Crystal & Functional & Gibbs free energy of grain boundary segregation [eV] \\
\hline
F in Ag at 550 K & ML-DFT (r2SCAN) & -0.6 \\
Zn solute in Ni at 550 K & ML-DFT (r2SCAN) & -0.2 \\
In in Ta at 800 K & ML-DFT (r2SCAN) & -0.3 \\
S solute in Cu at 500 K & ML-DFT (r2SCAN) & -1.0 \\
Co in hcp Co at 500 K & ML-DFT (r2SCAN) & -0.1 \\
F solute in Cu at 700 K & ML-DFT (r2SCAN) & -0.9 \\
Y solute in Al at 700 K & ML-DFT (r2SCAN) & -0.9 \\
Hg solute in Pt at 900 K & ML-DFT (r2SCAN) & -0.3 \\